Rough figures, taken from calculations and perturbed at random.

Note on rhombohedral MgTiO3 (10-14) grown on cubic SrZrO3 (110): valence offset (film less substrate) with approximate r²SCAN+rVV10 with HSE06 band edges is -0.59 eV.
In this work, the electron barrier for a film of Bi (0001) on CaMoO4 (112) at the approximate r²SCAN+rVV10 with HSE06 band edges level is about 1.0 eV.
Q: What is the approximate HSE06 binding energy (positive if they attract) (between neutral defects) for a Zr substitutional on Ga next to a Si substitutional on Ga (ZrGa–SiGa) in monoclinic gallia? A: -0.29 eV.
Question: For interstitial vanadium diffusion in wurtzite zinc monoxide (P6_3mc, q = +2, unpaired electrons: 3) (remark: In r2SCAN a form with the displaced host atom further from the guest, or the host further rearranged, lies up to 0.2 eV below the lowest compact form; At the lowest form or the saddle a carrier is only weakly bound, and spreads over much of the supercell), what is the migration barrier (within the (0 0 1) plane) in approximate r2SCAN? Answer: 1.3 eV.
System: AgMg(110) on AlN(11−20) (wurtzite structure); functional: approximate r²SCAN+rVV10 with HSE06 band edges; electron barrier: about 2.59 eV.
Density functional theory with approximate r2SCAN puts the energy relative to the main interface site (as an interstitial, in the interior of Si) for Cl as an interstitial at the interface of Si0.5Ge0.5 on Si(001) (1.69×10¹⁴ per cm²) (remark: the alloy is an ordered stand-in) at about 0.10 eV.
Entry for a Hf substitutional on Y next to a F substitutional on O (HfY–FO) in cubic yttrium(III) oxide: approximate HSE06 transition level above valence band (0/-1) = 5.58 eV.
When Si0.75Ge0.25 on (001) Si with Bi substitution for either Ge or Si at the interface (0.84 × 10¹⁴ atoms per square centimeter) (remark: the alloy is an ordered stand-in) is treated with approximate r2SCAN, the segregation energy (from the interior of Si0.75Ge0.25) is 0.02 eV.
In the approximate r²SCAN with hybrid band edges description of the interface between a-Al0.7Si0.3O1.65 and WS2 monolayer (remark: a learned potential made the glass; this method failed its lab check), the electron barrier is 1.96 eV.
With the approximate r2SCAN functional, the free energy of segregation to grain boundaries for Pt with Mo in solid solution (700 K) works out to 0.0 eV.
As for a Te substitutional next to a Te substitutional (TeSi–TeSi) in elemental silicon-I, the binding energy (positive if they attract) (Te_Si(+1) + Te_Si(+1) → Te_Si–Te_Si(+2)) with approximate r2SCAN comes out at about 1.2 eV.
